Machine-learned estimates follow: all values approximate what the named method would give, and none is a calculation or measurement. Some random noise has been added.

Based on ML-estimated HSE06, the binding energy (neutral pair relative to its separate neutral parts, positive if bound) for the first-neighbour pair formed by a single Re atom replacing Si and a single Zr atom replacing Si in SiGe is estimated at about 0.6 eV.
The entry for the nearest-neighbour pair of one Bi atom in place of a host As atom and the Sb_As substitutional defect in zinc-blende GaAs records the ML-estimated HSE06 binding energy (cost of moving the two defects far apart, all species neutral) as about 0.3 eV.
The ML-estimated r2SCAN value of the segregation energy for a single Bi atom replacing Si at the CuAl/Si(001) interface (remark: an idealized interface) is about -0.89 eV.
Applied to an interface between TiCu2Al and Si(111) containing an extra B atom between lattice sites (remark: an idealized interface), ML-estimated r2SCAN gives the interface segregation energy (lowest-energy interface site minus semiconductor bulk site) as -3.12 eV.
Note on bixbyite Y2O3 containing one N atom in place of a host O atom and an extra Nb atom between lattice sites as nearest neighbours (remark: all defects neutral): defect-defect binding energy with ML-estimated HSE06 is 4.7 eV.
Applied to a single Sc interstitial in the first coordination shell of a single C atom replacing N in cubic BN, ML-estimated HSE06 gives the neutral complex binding energy as 5.1 eV.
Note that the ML-estimated r2SCAN dopant segregation energy (positive if the dopant prefers the semiconductor interior to every interface site) for interstitial Mn at the interface of Pt3Si (cementite type) on Ge(001) (remark: an idealized interface) is -2.30 eV.
Within ML-estimated r2SCAN, the work of adhesion (energy per area to part the interface into relaxed surfaces, leaving the impurity where the energy is lower) for W(110) on SrO-ended cubic perovskite-type SrTiO3(001) with C at a coverage of 0.44 ML trapped beneath the film (remark: not checked against measurements) comes to about 0.9 J/m2.
Modelling HfO2(001) (tetragonal zirconia structure) coated with Ta(110), with P at 6.5 atoms per nm² at the boundary (remark: this method failed a lab check: a work of adhesion's change between two substrates) with ML-estimated r2SCAN+rVV10, one finds that the film-substrate work of separation (including relaxation, with the impurity remaining on the surface where it is more stable) is 0.4 J/m2.
The incremental binding energy (separate cluster and interstitial minus the combined complex, all neutral) for the S interstitial added to a monovacancy with one Be substituted in its first shell in Ge (Fd-3m), according to ML-estimated HSE06, is 4.25 eV.
For the best-site segregation energy (interface minus semiconductor interior) of a single Mg atom replacing Si at the interface that Si(111) forms with V4As3 (remark: an idealized interface), ML-estimated r2SCAN yields -1.8 eV.
In the case of the Ge-on-Si substitution at the Si(001) face beneath a layer of V2H (relaxed from COD 2300580) (remark: an idealized interface), the segregation energy (minimum dopant energy over interface sites minus its energy within the semiconductor) from ML-estimated r2SCAN is about -0.05 eV.
For a system consisting of interstitial Au at the interface between CuTe and Si(001) (remark: an idealized interface), the ML-estimated r2SCAN bulk-to-interface transfer energy (dopant energy at the best interface site minus that in the semiconductor) is about -2.1 eV.
At the ML-estimated HSE06 level, the total binding energy (neutral cluster relative to all its separate neutral parts, positive if bound) for the vacancy-centred C3SV cluster in Ge (Fd-3m) is 3.29 eV.
For a single Au atom replacing Si adjacent to the Ta interstitial in SiGe, ordered as zinc blende (the real alloy is random), the ML-estimated HSE06 defect binding energy (pair and separate parts all uncharged, positive means bound) is 2.0 eV.
Note that the ML-estimated r2SCAN segregation energy (best interface site versus semiconductor bulk, negative values favour pile-up) for Al occupying one Si site at the interface of Si(001) with an overlayer of TiAl3 (D022) (remark: an idealized interface) is -1.0 eV.
For the first-neighbour pair formed by an extra F atom between lattice sites and Au at a site normally held by Si in SiGe, ordered as zinc blende (the real alloy is random), the defect-pair binding energy (all species neutral, positive for attraction) expected from ML-estimated HSE06 is 0.5 eV.
When interstitial Al trapped by the Be4V cluster in Si is treated with ML-estimated HSE06, the neutral-interstitial binding energy is about 3.0 eV.
